Neural-network predictions for known or invented materials (not first-principles results):

ML-HSE06 gives BaNi2TeO6 (R3) an estimated band gap of 3.71 eV.
ML-HSE06 gives CaMgMoO4 (P43) an estimated band gap of 1.66 eV.
ML-HSE06 gives YZrCoNiSb2 (R3m) an estimated band gap of 1.05 eV.
ML-HSE06 gives K2LiAuF6 (P2/c) an estimated band gap of 4.24 eV.
ML-HSE06 predicts that Ba8Cu16B7IrS32 (I4/mmm) has an estimated band gap of 1.07 eV.
ML-HSE06 gives BeIn8CuSb4S10 (P222_1) an estimated band gap of 0.64 eV.
ML-HSE06 gives Bi4GeC2S (P-6m2) an estimated band gap of 0.00 eV.
ML-HSE06 gives RaSiO3 (Pm-3m) an estimated band gap of 2.71 eV.
ML-DD-r2SCANH with spin-orbit coupling gives Na2CuNbTe4 (Fddd) an estimated band gap of 1.60 eV.
ML-HSE06 gives TaCO4 (Cmmm) an estimated band gap of 3.08 eV.
ML-HSE06 gives Ca(BrO3)2 (Cmce) an estimated band gap of 5.87 eV.
ML-HSE06 gives ZnBe4S5 (I-4) an estimated band gap of 4.13 eV.
ML-HSE06 predicts that CaTiHf3O9 (P-6c2) has an estimated band gap of 4.76 eV.
ML-G0W0 with spin-orbit coupling predicts that In4SbP3 (Amm2) has an estimated band gap of 0.51 eV.
ML-HSE06 gives ThMgAu2InSn (P3m1) an estimated band gap of 0.00 eV.
ML-HSE06 gives Ti5Te (C2/m) an estimated band gap of 0.00 eV.
ML-HSE06 gives ZrMo3Te6I2 (P3) an estimated band gap of 1.11 eV.
ML-HSE06 predicts that CaZn2Cd2O4(OH)F (C2/m) has an estimated band gap of 2.68 eV.
ML-HSE06 gives SrY2Al4Cu2Au8 (C2/m) an estimated band gap of 0.00 eV.
ML-GW (G₀W₀@r2SCAN) predicts that ZnNi2O3 (Cmmm) has an estimated band gap of 2.92 eV.
ML-HSE06 gives RhPd6Au (P4/mmm) an estimated band gap of 0.00 eV.
ML-HSE06 predicts that DyZn3P3 (P6_3/mmc) (remark: 4f levels left out) has an estimated band gap of 0.78 eV.
ML-HSE06 predicts that Li4CaTh2CdO8 (P-1) has an estimated band gap of 4.74 eV.
ML-HSE06 gives CaMg2CrN4 (Pmn2_1) an estimated band gap of 2.88 eV.